Estimates, from a fitted model

ML-estimated formation enthalpy [eV per atom]:
Cd9Ni13: -0.03
FeSi3Br3Cl12: -1.25
YV5 (P6/mmm): 0.05
Li3As2: -0.65
SiTe2H4O10 (Fddd): -1.45
HoGaH6: -0.20
HfV12SiGe3Se28: -0.82
LuV2: 0.00
Mo0.51Pd2.49: -0.09
Na3Cs2H5: -0.29
BiS0.87Se0.13I: -0.40
CrIn3 (Pnma): 0.01
Ba2MgAl6Mo3O21: -2.91
ScPd2: -0.84
SrVH3O5: -2.03
AsLiO2: -1.82
Sn15Re3O14: -1.27
K8Sn4Ge3Br28: -1.24
AlGeTe: -0.43
BeSeO4: -1.54
SrNi3 (Pm-3m): -0.08
AlInO3: -2.68
Ba0.999Ge0.001FI: -3.21
Cu2SiH2S5: -0.44